Machine-learning estimates for known or invented materials (not calculations).

| crystal | space group | case | theory | remark | result |
|---|---|---|---|---|---|
| magnesium monoxide | #186 | (11-20) face, from the bulk band edges | ML-DFT-HSE06 | - | IP 6.68 eV |
| Co3VSe2S2 | #35 | (131) face | ML-DFT-r2SCAN | - | IP 5.17 eV |
| thallium arsenic selenide | #160 | (10-11) face | ML-DFT-r2SCAN | - | surface energy γ 0.18 J/m2 |
| InAlAs (In content 43.75%)/AlAsP (P content 50%) heterojunction, (001) orientation, at the in-plane lattice constant of GaAs | - | - | ML-HSE06 with spin–orbit coupling | this method failed a lab check | conduction band offset of the second layer with respect to the first layer -0.31 eV |
| Ho5Tl3Co4NiRh5 | #25 | - | ML-DFT-r2SCAN | - | free-carrier plasma frequency 2.41 eV |
| β-(Al0.75In0.25)2O3/β-AlGaO3 heterojunction, (−201) orientation, at the in-plane lattice constant of β-Al0.25In0.25Ga1.5O3 | - | - | an ML model of a dielectric-dependent hybrid with spin–orbit coupling | this method failed a lab check | valence band offset of the first layer with respect to the second layer 0.05 eV |
| Li4La3Ag3Ge15O38 | #14 | - | ML-r2SCANh | - | electronic contribution to the dielectric constant 3.13 |
| Si33C31 | #215 | (110) face | ML-r2SCAN+rVV10 | - | IP 5.51 eV |
| AgBeCr4Se8 | #160 | - | ML-DFT-r2SCAN | - | elastic shear modulus 24.2 GPa |
| melt-quenched amorphous Na0.66W0.18Hf0.16O1.19 | - | - | ML-r2SCAN+rVV10 | a learned potential made the glass | density 5.00 g/cm^3 |
| C9H16N2O3 | #2 | - | ML-r2SCAN+rVV10 | - | predicted band-gap energy 4.67 eV |
| NaFeO(SeO3) | #19 | T/K = 300 | ML-r2SCAN+U | - | phonon thermal conductivity of the isotopically pure crystal 1.68 W/m-K |